ML estimates for known or invented materials (not simulated directly).

orthorhombic perovskite-type LaGaO3(120)/Fe(110) interface / ML-r²SCAN+rVV10 with HSE06 band edges / n-SBH 2.10 eV